{"formula": "C8H15N3O3S", "sg": "#2", "xc": "ML-r2SCAN+rVV10", "mean electron mass [m_e]": 7}
{"formula": "Li6HoTi2N6", "sg": "#12", "xc": "ML-r2SCAN meta-GGA", "remark": "4f levels left out", "estimated band gap [eV]": 0.0}
{"formula": "NaNbO3", "sg": "#127", "xc": "ML-HSEsol", "electronic permittivity": 4.9}
{"formula": "W(110)–monolayer SnS2 interface", "xc": "ML-r2SCAN+rVV10", "unrelaxed work of separation [J/m²]": 7.6}
{"formula": "Nb2ORu3 (11-20)", "sg": "#187", "xc": "an ML model of the study of adsorption in HSE06+D4 (starting from r2SCAN's structures)", "adsorption energy of S by HSE06+D4 [eV]": -3.2}
{"formula": "Pr4Ag2SeS3O16F6", "sg": "#15", "xc": "ML-HSE06 hybrid DFT", "electronic permittivity": 2.8}
{"formula": "Ba3SrSc3PSe10", "sg": "#99", "xc": "ML-r2SCAN+rVV10", "estimated band gap [eV]": 0.6}
{"formula": "Ca2Be5Cd5As4P4", "sg": "#14", "xc": "ML-r2SCAN meta-GGA", "energy of formation [eV/atom]": -0.5}